La0.5Y0.5Al0.5Sc0.5O3/SrTiO3 on PrScO3(001) by an ML model of a dielectric-dependent hybrid + SOC (remark: this method failed a lab check) → conduction-band offset (SrTiO3 minus La0.5Y0.5Al0.5Sc0.5O3) -2.65 eV
EuSi2 contact to Ge(111) by ML-r²SCAN with HSE06 band edges (remark: this method failed a lab check) → E_c − E_F at the interface 0.54 eV
MgPt5P (space group P4/mmm), neutral Mg vacancy, Mg-rich by ML-DFT-r2SCAN → formation energy E_f 3.96 eV
ordered KGa0.75Al0.25O2 (space group Pca21) by ML-DFT-r2SCAN → bulk modulus 70 GPa